PrTeI (Pmmn), interstitial Ca
functional: an ML model of the study of a defect (r2SCAN+rVV10, against HSE06's band edges)
remark: further charges may be stable
energy of formation of the defect with the Fermi energy at the gap centre, in the growth limit that favours it: -0.53 eV

CuSbS3 (R-3, #148), Sb(S) center, in the growth that favours it most
functional: ML-r2SCAN+rVV10 with HSE06 band edges
remark: further charges may be stable
formation energy (E_F = E_g/2): 2.02 eV

MgGeN2 (Pbca), Na on Mg's site
functional: an ML model of the study of a defect (r2SCAN, against HSE06's band edges, with one trapped carrier's self-interaction removed)
remark: further charges may be stable
energy of formation of the defect with the Fermi energy at the gap centre, in the growth limit that favours it: 1.79 eV

ordered Hf0.75Zr0.25O2 (P1, #1), Er(Zr) center, in the growth that favours it most
functional: ML-r2SCAN with HSE06 band edges
remark: further charges may be stable
formation energy (E_F = E_g/2): -0.52 eV

FeAs4 (C2221), C on As's site, in the growth that favours it most
functional: ML-r2SCAN with HSE06 band edges
remark: further charges may be stable
formation energy (E_F = E_g/2): 3.02 eV

Bi8Sb7Te8PS16 (Pnma, #62), As(Te) center, in the growth that favours it most
functional: ML-r2SCAN+rVV10 with HSE06 band edges
remark: further charges may be stable
formation energy (E_F = E_g/2): 0.47 eV

HfZr2Cl6 (Cm, #8), H(i) center
functional: an ML model of the study of a defect (r2SCAN+rVV10, against HSE06's band edges)
remark: further charges may be stable
energy of formation of the defect with the Fermi energy at the gap centre, in the growth limit that favours it: 0.92 eV

GaAlO3 (R-3, #148), H(i) center
functional: an ML model of the study of a defect (r2SCAN, against HSE06's band edges)
remark: further charges may be stable
energy of formation of the defect with the Fermi energy at the gap centre, in the growth limit that favours it: 1.27 eV

AgZnCdSiS4 (I-4, #82), V(Ag) center, in the growth that favours it most
functional: ML-r2SCAN with HSE06 band edges
remark: further charges may be stable
formation energy (E_F = E_g/2): -0.04 eV

Cu11Mg4O15 (Pm), Cu vacancy, in the growth that favours it most
functional: ML-r2SCAN with HSE06 band edges
remark: further charges may be stable
formation energy (E_F = E_g/2): 1.20 eV

Zr2(CN2)N2 (P-3m1, #164), Ge(N) center
functional: an ML model of the study of a defect (r2SCAN, against HSE06's band edges)
remark: further charges may be stable
energy of formation of the defect with the Fermi energy at the gap centre, in the growth limit that favours it: 5.58 eV

silicon disulfide (I-42d, #122), N(S) center, in the growth that favours it most
functional: ML-r2SCAN with HSE06 band edges
remark: further charges may be stable
formation energy (E_F = E_g/2): 1.59 eV

K3Ga2Ge3Sb8P3 (Pmc2_1, #26), Au(K) center, in the growth that favours it most
functional: ML-r2SCAN+rVV10 with HSE06 band edges
remark: further charges may be stable
formation energy (E_F = E_g/2): 0.93 eV

Tl3IF2 (P21/m), S on F's site, in the growth that favours it most
functional: ML-r2SCAN with HSE06 band edges
remark: further charges may be stable
formation energy (E_F = E_g/2): 0.65 eV

RbGe3As3 (Pnma, #62), Si(As) center, in the growth that favours it most
functional: ML-r2SCAN+rVV10 with HSE06 band edges
remark: further charges may be stable
formation energy (E_F = E_g/2): 0.77 eV

AgO (I41/a), interstitial H
functional: an ML model of the study of a defect (r2SCAN, against HSE06's band edges)
remark: further charges may be stable
energy of formation of the defect with the Fermi energy at the gap centre, in the growth limit that favours it: 0.35 eV